crystal	space group	case	functional	remark	result
AgS₂ (20-1)	C2/m	-	ML-r2SCAN+rVV10	-	work function 5.22 eV
TaHfAlO₆	P1	Al/Ta site exchange, charge: 0	ML-DFT-r2SCAN	-	energy to exchange two nearby atoms 1.11 eV
AlAgGe₂O₆	C2/c	Re replacing Al (Re_{Al})	ML-DFT-HSE06	further charges may be stable	transition level above valence band (0/-1) 2.88 eV
P-3m1 SrMg₂Sb₂(10-11) covered by Pm-3m TiTc(100)	-	-	ML-r2SCAN+rVV10	this method failed a lab check	work of separation 2.22 J/m²
Rb₄OIBr	R3m	-	ML-DFT-HSE06	-	electronic permittivity 2.62
Bi₂₈In₂Se₃₆S₉ (11-2)	C2/m	-	ML-r2SCAN+rVV10	-	ionization potential 5.27 eV
amorphous Si82Ca13Zr5 oxynitride with 15% N	-	-	ML-DFT-r2SCAN	a learned potential made the glass	static dielectric constant 6.24
Sc-Si-O-N glass (cation ratio Sc:Si = 65:35, N/(N+O) = 0.13)	-	-	ML-DFT-r2SCAN	a learned potential made the glass	predicted gap with tail states 3.49 eV